Compound  Symmetry  Case  Functional  Remark  Result
P2/c ScNbO4(110) on P3121 Te(10-10)  -  -  ML-r2SCAN+rVV10  this method failed a lab check  work of separation 0.3 J m⁻²
W2Cr3Si  P63/mmc  (0001) surface  an ML model of the study of adsorption in HSE06 (starting from r2SCAN+rVV10's structures)  -  energy of adsorption of CO from the Heyd–Scuseria–Ernzerhof (HSE06) functional -2.5 eV
orthorhombic Rb2LiPS4  No. 70  -  ML-r2SCAN meta-GGA  -  bulk modulus 17 GPa
AcNiBi2  P4/nmm  -  ML-r2SCAN meta-GGA  -  formation energy per atom -0.6 eV atom⁻¹
rhombohedral Mg2BO2F  No. 166  -  ML-r2SCAN+rVV10  -  estimated band gap 2.6 eV
monoclinic ZnBe13S15 (001) surface  No. 8  -  ML-r2SCAN meta-GGA  -  surface energy σ 0.7 J m⁻²
IrAs2  P21/c  -  ML-r2SCAN meta-GGA  -  isotopically pure average lattice thermal conductivity at 300 K (r2SCAN, BTE) 31 W m⁻¹ K⁻¹
BeH2  Pnma  (101) surface, from the bulk band edges  ML-r2SCAN meta-GGA  -  ionisation energy 8.0 eV
melt-quenched amorphous Sb38Se36In26  -  -  ML-r2SCAN with HSE06's shift  a learned potential made the glass; this method failed a lab check  estimated Tauc-plot optical bandgap 0.4 eV
amorphous SiO2/HfO2 with an oxide layer of Bi, at 10.9×10¹⁴ cations/cm²  -  -  ML-r2SCAN meta-GGA  a learned potential made the glass; this method failed a lab check; the HfO2 is largely crystalline  ΔVth -0.72 V
tetragonal S4O4 (211) surface  No. 121  -  ML-r2SCAN meta-GGA  -  surface energy σ 0.0 J m⁻²
rhombohedral SrCaLi2Cl6  No. 146  -  ML-r2SCAN+rVV10  -  electron effective mass 0.6 m0
monoclinic AgInS2O8  No. 13  S_In center  ML-DD-RSH-CAM  further charges may be stable  (0/+) defect level above the top of the valence band 3.9 eV
tetragonal Be2ThGeN4 (001) surface  No. 121  -  ML-r2SCAN meta-GGA  -  ionisation energy 4.4 eV
Al0.6875Ga0.3125P0.625Sb0.375/Si0.15625Ge0.8125Sn0.03125 on GaAs(001)  -  -  ML-HSE06 + SOC  this method failed a lab check  band offset VBM(Al0.6875Ga0.3125P0.625Sb0.375) − VBM(Si0.15625Ge0.8125Sn0.03125) -0.5 eV
In0.75Ga0.25As/AlAs heterojunction on Ge(110)  -  -  ML-HSE06 + SOC  this method failed a lab check  band offset VBM(In0.75Ga0.25As) − VBM(AlAs) 0.9 eV
tetragonal ZnPb  No. 123  -  ML-r2SCAN meta-GGA  -  formation energy per atom 0.2 eV atom⁻¹
melt-quenched amorphous MgO/HfO2-doped ZrO2 (9 mol% MgO and 7 mol% HfO2)  -  -  ML-r2SCAN meta-GGA  a learned potential made the glass  ε(0) 23
tetragonal ScAlSb2  No. 115  Sb_i center  ML-r2SCAN+rVV10 with HSE06 band edges  further charges may be stable  (-/0) defect level above the top of the valence band 0.8 eV
FeRu/amorphous SiO2 stack  -  -  ML-r2SCAN meta-GGA  a learned potential made the glass; this method failed a lab check  effective work function 4.4 eV
trigonal MgZnSiSnO6  No. 143  -  ML-r2SCAN meta-GGA  -  electron effective mass 0.4 m0
orthorhombic Sm(TeO3)Cl (010) surface  No. 62  from the bulk band edges  ML-r2SCAN meta-GGA  4f levels left out  ionisation energy 7.5 eV
melt-quenched amorphous Zr56Mo27N11Ni6  -  -  ML-r2SCAN meta-GGA  a learned potential made the glass  per-atom formation energy -0.3 eV atom⁻¹
cubic Cs3BiTe3  No. 198  -  ML-r2SCAN meta-GGA  -  ε_elec from r2SCAN 4.7
monoclinic Rb2NaVFeI6Cl6  No. 4  -  ML-r2SCAN+U+rVV10  -  electron effective mass 2.5 m0
GaSr/amorphous SiO2 stack  -  -  ML-r2SCAN meta-GGA  a learned potential made the glass  unrelaxed work of adhesion 2.1 J m⁻²
monoclinic La20Hf2Au3Se10S5  No. 10  -  ML-r2SCAN+rVV10  -  unscreened plasma frequency 1.9 eV
monoclinic Mg2TeSe  No. 8  Fe_Mg center  ML-HSE06 hybrid DFT  further charges may be stable  (-/0) defect level above the top of the valence band 2.6 eV
melt-quenched amorphous Al2O3-SiO2-MgO (molar ratio 34.2:33.6:32.2)  -  -  ML-r2SCAN meta-GGA  a learned potential made the glass  estimated band gap Eg including band-tail states 4.1 eV
orthorhombic TiPdSb  No. 62  v_Pd⁰ center, palladium chemical potential at its upper limit  ML-r2SCAN meta-GGA  -  defect formation energy 1.1 eV
VPd2/3C-SiC(100) contact  -  -  ML-r2SCAN meta-GGA  -  γ_int 1.2 J m⁻²
melt-quenched amorphous ZnO-Al2O3-SnO2 (molar ratio 64.7:15.6:19.7)  -  -  ML-r2SCAN+rVV10  a learned potential made the glass  Young modulus 113 GPa